A fitted model's guesses.

ML-HSE06 with spin–orbit coupling gives the GaAsSb (Sb content 75%)/HgZnSe (Hg content 37.5%) heterojunction, strained to GaAs0.6875P0.3125 (001) (remark: this method failed a lab check) an electron barrier from the first layer into the second of -0.66 eV.
ML-HSE06 with spin–orbit coupling predicts that the AlGaN (Al content 37.5%)/InGaN (In content 25%) heterojunction, strained to GaN (0001) (remark: this method failed a lab check) has an electron barrier from the first layer into the second of -1.10 eV.
ML-HSE06 with spin–orbit coupling predicts that Zn0.125Cd0.875Se/Zn0.5Mg0.5Se0.5Te0.5 on ZnTe(001) (remark: this method failed a lab check) has an electron barrier from the first layer into the second of 1.11 eV.
ML-HSE06 with spin–orbit coupling gives the AlAsSb (Sb content 31.25%)/InGaP (In content 87.5%) heterojunction, strained to InAs0.25P0.75 (110) (remark: this method failed a lab check) an electron barrier from the first layer into the second of -0.69 eV.
ML-HSE06 with spin–orbit coupling predicts that the AlAsSb (Sb content 56.25%)/InGaAs (In content 81.25%) heterojunction, strained to GaSb (001) (remark: this method failed a lab check) has an electron barrier from the first layer into the second of -1.09 eV.
ML-HSE06 with spin–orbit coupling predicts that In0.0625Al0.875Ga0.0625As/In0.125Al0.6875Ga0.1875As0.3125P0.6875 on GaAs(001) (remark: this method failed a lab check) has an electron barrier from the first layer into the second of -0.16 eV.
ML-HSE06 with spin–orbit coupling predicts that the InGaP (In content 18.75%)/In0.8125Ga0.1875As0.0625P0.9375 heterojunction, strained to Zn0.5625Cd0.4375Se (001) (remark: this method failed a lab check) has an electron barrier from the first layer into the second of -0.23 eV.
ML-HSE06 with spin–orbit coupling predicts that the AlGaP (Al content 62.5%)/In0.3125Al0.1875Ga0.5As heterojunction, strained to GaAs0.4375Sb0.5625 (110) (remark: this method failed a lab check) has an electron barrier from the first layer into the second of -0.18 eV.
ML-HSE06 with spin–orbit coupling gives the Zn0.5625Cd0.4375S0.5625Te0.4375/AlAsSb (Sb content 31.25%) heterojunction, strained to In0.875Al0.125As (001) (remark: this method failed a lab check) an electron barrier from the first layer into the second of 0.33 eV.
ML-HSE06 with spin–orbit coupling predicts that the Zn0.625Cd0.375S0.125Se0.875/AlGaAs (Al content 37.5%) heterojunction, strained to GaAs (001) (remark: this method failed a lab check) has an electron barrier from the first layer into the second of 0.60 eV.
ML-HSE06 with spin–orbit coupling predicts that Al0.125Ga0.875P0.375Sb0.625/AlAs0.8125P0.1875 on GaAs0.5625Sb0.4375(001) (remark: this method failed a lab check) has an electron barrier from the first layer into the second of -0.35 eV.
ML-HSE06 with spin–orbit coupling gives the InAlAs (In content 87.5%)/MgSTe (Te content 50%) heterojunction, strained to In0.25Al0.75Sb (110) (remark: this method failed a lab check) an electron barrier from the first layer into the second of 1.42 eV.